Machine-learning estimates, not calculations

{"compound": "trigonal SiTe2 (0001)/rhombohedral PtCoO2 (01-12) interface", "method": "estimated r2SCAN+rVV10", "separation work [J m⁻²]": 0.97}
{"compound": "orthorhombic PdSi (101)/cubic HoN (100) interface", "method": "estimated r2SCAN+rVV10", "remark": "this method failed a lab check: work of separation", "separation work [J m⁻²]": 1.6}
{"compound": "orthorhombic FeP2 (101)/tetragonal SrMoO4 (001) interface", "method": "estimated r2SCAN+rVV10", "separation work [J m⁻²]": 0.7}
{"compound": "cubic LaPd3 (100)/tetragonal PbF4 (001) interface", "method": "estimated r2SCAN+rVV10", "remark": "this method failed a lab check: work of separation", "separation work [J m⁻²]": 6.56}